Surrogate-model predictions

Crystal, Symmetry, Case, Theory, Remark, Result
sapphire (alumina), -, nearest-neighbor Cl_{i}–N_{i} pair, ML-estimated HSE06, shallow levels aren't counted, (2+/+) thermodynamic transition level above the valence band edge 2.39 eV
wurtzite gallium nitride, -, nearest-neighbor Li_{Ga}–Mn_{i} pair, ML-HSE06, -, "Eb (Fermi energy at mid-gap, positive means attraction) 3.39 eV"
zinc-blende gallium antimonide, "F-43m, no. 216", "Vac_{Ga}-mediated Li_{Ga} diffusion, charge state +1", surrogate r2SCAN, -, migration barrier 1.3 eV
monoclinic HfO2, P21/c, Mg on Hf's site next to interstitial Ni, surrogate HSE06, -, "Eb (neutral pair from neutral constituents, positive means attraction) 4.88 eV"
diamond cubic silicon, "Fd-3m, no. 227", nearest-neighbor Cl_{i}–F_{i} pair, ML-estimated HSE06, -, "Eb (Cl_{i}^+ + F_{i}^+ -> (Cl_{i}–F_{i})^2+, positive means attraction) 0.17 eV"
HZO (HfZrO4), "Pc, no. 7", "nearest-neighbor Ti_{Hf}–Li_{i} pair, ordered alloy phase", ML-estimated HSE06, -, "Eb (Ti_{Hf}^0 + Li_{i}^+ -> (Ti_{Hf}–Li_{i})^+, positive means attraction) 0.33 eV"
monoclinic zirconia, "P2_1/c, no. 14", "S_{i} diffusion, charge state 0", surrogate r2SCAN, -, migration barrier 1.76 eV
IGZO (InGaZnO4), "P2/m, no. 10", "nearest-neighbor Mg_{Ga}–Sn_{Ga} pair, ordered alloy phase", ML-predicted HSE06, shallow levels aren't counted, (+/0) thermodynamic transition level above the valence band edge 0.07 eV
2H-aluminum nitride, -, nearest-neighbor P_{Al}–Zn_{Al} pair, ML-estimated HSE06, shallow levels aren't counted, (−/3−) thermodynamic transition level above the valence band edge 5.41 eV
cubic indium phosphide, "F-43m, no. 216", nearest-neighbor Ga_{In}–P_{In} pair, ML-predicted HSE06, -, "Eb (Ga_{In}^0 + P_{In}^+ -> (Ga_{In}–P_{In})^+, positive means attraction) 0.05 eV"
cubic indium oxide, -, nearest-neighbor Ga_{In}–N_{i} pair, ML-predicted HSE06, shallow levels aren't counted, (0/−) thermodynamic transition level above the valence band edge 2.44 eV
HfSiO4, I41/amd, "vanadium migration by the interstitial mechanism, zircon-type, charge 0", ML-estimated r2SCAN, -, migration barrier 0.97 eV